# Machine-learning estimates for materials that may not exist (not first-principles results)

[ML-r2SCAN+rVV10 and HSE06] ZnBeSb₂Cl₁₄ in #1: refractive index (RI) = 1.75
[ML-r²SCAN] HfP₇C₂ in #139: average interband dielectric loss factor ε″ over the 800–2500 nm band = 17.1